Machine-learning estimates, not calculations

## 4H-SiC in P63mc, one N atom in place of a host C atom paired with substitutional Cl on the C site at nearest-neighbour distance
ML-estimated HSE06 results
remark: shallow levels aren't counted
transition level above valence band (0/-1): 3.11 eV

## HfO2 in Pca21, complex of N replacing an O atom and a vacancy on the O site
ML-HSE06 results
remark: shallow levels aren't counted
transition level above valence band (+7/+5): 0.78 eV

## MgO in Fm-3m, nearest-neighbor pair of Sn in place of one Mg atom and Sc at a Mg site
ML-predicted HSE06 results
remark: shallow levels aren't counted
energy of the 0/-1 transition above the valence band top: 6.17 eV

## C in Fd-3m, Na_C-V_C complex
ML-HSE06 results
remark: shallow levels aren't counted
-3/-4 charge-state transition energy above the VBM: 4.89 eV

## α-Al2O3, nearest-neighbor pair of Hf in place of one Al atom and As in place of one O atom
ML-estimated HSE06 results
remark: shallow levels aren't counted
E(+2/+1) − E_VBM: 2.27 eV

## Si2N2O in Cmc21, Al_Si substitution paired with interstitial F
ML-predicted HSE06 results
remark: shallow levels aren't counted
ε(+1/0) above the valence band maximum: 0.09 eV

## α-quartz SiO2 in P3221, interstitial F next to interstitial vanadium (V, which isn't a vacancy)
surrogate HSE results
remark: shallow levels aren't counted
(-2/-1) CTL above the VBM: 7.61 eV